Within ML-DFT (r2SCAN), La<sub>2</sub>FeSb<sub>2</sub>Pt<sub>16</sub> (I4mm) is found to have a Drude plasma energy ħΩ_p of 2.75 eV.

La7Rh4Au (Cm) was studied in ML-DFT (r2SCAN), where its Drude plasma energy ħΩ_p equals 2.31 eV.

Sr3Co4Si4 (I-43m) was studied in ML-DFT (r2SCAN), where its Drude plasma energy ħΩ_p equals 1.88 eV.

Within ML-r2SCAN, from the Fermi surface, Li<sub>6</sub>MgGe<sub>2</sub> (lithium magnesium germanide) (Pnnm) is found to have an average plasma frequency of 2.00 eV.

Hf6Mo2IrS16 (Cm) was studied in ML-r2SCAN+rVV10, where its Drude plasma energy ħΩ_p equals 0.96 eV.

Within ML-DFT (r2SCAN), Dy<sub>2</sub>Pd<sub>2</sub>Pb intermetallic (P4/mbm) is found to have a Drude plasma energy ħΩ_p of 4.35 eV.

Within ML-DFT (r2SCAN), Ti<sub>3</sub>NiB<sub>3</sub> (titanium nickel boride) (P6<sub>3</sub>/mmc) is found to have a Drude plasma energy ħΩ_p of 2.74 eV.

Zr<sub>4</sub>TaFe<sub>5</sub> intermetallic (P4/mmm) was studied in ML-DFT (r2SCAN), where its Drude plasma energy ħΩ_p equals 3.47 eV.

Within ML-r2SCAN+rVV10, Ga3MnAl (Cmcm) is found to have a Drude plasma energy ħΩ_p of 3.67 eV.

LaThAlCo<sub>4</sub>Sn<sub>2</sub> (P4/nmm) was studied in ML-DFT (r2SCAN), where its Drude plasma energy ħΩ_p equals 2.54 eV.

Ni<sub>2</sub>HfSe<sub>3</sub> (nickel hafnium selenide) (P2<sub>1</sub>/m) was studied in ML-r2SCAN+rVV10, where its Drude plasma energy ħΩ_p equals 1.90 eV.

Within ML-r2SCAN+rVV10, Ir4Bi2AsN2 (C2/m) is found to have a Drude plasma energy ħΩ_p of 3.31 eV.

Ba<sub>3</sub>Zn<sub>4</sub>In<sub>2</sub> intermetallic (C2/m) was studied in ML-DFT (r2SCAN), where its Drude plasma energy ħΩ_p equals 2.83 eV.

Within ML-DFT (r2SCAN), Ra2Zr5Sn3Se10 (Pmma) is found to have a Drude plasma energy ħΩ_p of 2.50 eV.

Hf<sub>4</sub>Ti<sub>2</sub>C<sub>3</sub>S<sub>3</sub> (P2/m) was studied in ML-DFT (r2SCAN), where its Drude plasma energy ħΩ_p equals 3.14 eV.

Within ML-DFT (r2SCAN), ZrAlNb intermetallic (C2/m) is found to have a Drude plasma energy ħΩ_p of 3.42 eV.